2L-LuSCl
functional: ML-r²SCAN+rVV10
remark: this method failed a lab check
work of separation: 0.221 J/m²